Rough figures, taken from calculations and perturbed at random.

Density functional theory with approximate HSE puts the ΔE_m for 3D migration for Co migration by the interstitial mechanism in BN (F-43m, zinc-blende, charge +1, unpaired electrons: 2) at about 1.7 eV.
The (+2/+1) thermodynamic transition level above the valence band edge for the Ti–Hf complex (Ti_Ga–Hf_Ga) in beta-Ga₂O₃, according to approximate HSE, is about 3.54 eV.
The table lists the approximate r²SCAN segregation energy normalised per defect for a Σ3(112) grain boundary in Cu with O in hole 1 and O in hole 2 and O for its tight atom as -1.6 eV.
Q: What is the approximate r²SCAN+rVV10 with HSE06 band edges valence band offset of the film with respect to the substrate for rhombohedral Bi₂Se₃ (0001) on cubic InP (111)B? A: about 0.35 eV.
Note on V_B-mediated Ga_B diffusion in zinc blende AsB (No. 216, 3- charge state) (remark: The r2SCAN search in 216 sites also met a path whose top is at only about 3.4 eV): max. E_TS over solute jumps with approximate HSE is 2.0 eV.
The barrier height Φ_Bp for crystalline Ir₃Hf/amorphous HfO₂, with 4.5 O/nm² at the interface (remark: a learned potential made the glass; doubtful), according to approximate r²SCAN with HSE06 band edges, is about 2.9 eV.
The approximate r²SCAN+rVV10 number for the work of separation per unit area of tetragonal Zr₃GeO₈ (001) on a tetragonal SrO₂ (001) substrate is 1.77 J m⁻².
At the approximate HSE level, the binding energy E_b (neutral defects, energy cost of separating the pair) for the Ta–Al complex (Ta_Hf–Al_Hf) in monoclinic HfO₂ (No. 14) is 3.93 eV.
